# Estimates from a network trained on simulations for known or invented materials (not first-principles results)

We ran ML-r2SCAN+rVV10 on the Sn (101)/single-layer SnSe junction and found that its unrelaxed separation energy per unit area is 0.54 J/m².
We ran ML-r2SCAN+rVV10 on the Nb (100)/single-layer phosphorene junction and found that its unrelaxed separation energy per unit area is 6.38 J/m².
We ran ML-r2SCAN+rVV10 on the Y (10-10)/single-layer WSSe (Se side down) junction and found that its unrelaxed separation energy per unit area is 1.39 J/m².
When the NiAl (110)/single-layer GaTe junction is calculated with ML-r2SCAN+rVV10, the unrelaxed separation energy per unit area is 0.54 J/m².
We ran ML-r2SCAN+rVV10 on the Pt (110)/single-layer GaS junction and found that its unrelaxed separation energy per unit area is 1.27 J/m².
We ran ML-r2SCAN+rVV10 on the Pd (100)/single-layer BiOBr junction and found that its unrelaxed separation energy per unit area is 0.80 J/m².
We ran ML-r2SCAN+rVV10 on monolayer PtS2 on Os(10-10) and found that its unrelaxed separation energy per unit area is 2.99 J/m².
When monolayer ZrNCl on Pt(100) is calculated with ML-r2SCAN+rVV10, the unrelaxed separation energy per unit area is 0.44 J/m².
We ran ML-r2SCAN+rVV10 on the HfTe<sub>2</sub>/single-layer SnSe junction and found that its unrelaxed separation energy per unit area is 0.33 J/m².
When the NbS<sub>2</sub>/single-layer MoSSe (Se side down) junction is calculated with ML-r2SCAN+rVV10, the unrelaxed separation energy per unit area is 0.36 J/m².
When the Cu (100)/single-layer ZrS<sub>2</sub> junction is calculated with ML-r2SCAN+rVV10, the unrelaxed separation energy per unit area is 1.27 J/m².
When the Fe (110)/single-layer MoS<sub>2</sub> junction is calculated with ML-r2SCAN+rVV10, the unrelaxed separation energy per unit area is 1.63 J/m².